Output of a DFT surrogate for known or invented materials

## NbSn4PtO8 in P3m1
ML-r²SCAN+rVV10 results
plasma frequency: 2.04 eV

## Zr3In2C2 in R-3m
ML-r2SCAN results
estimated band gap: 0.00 eV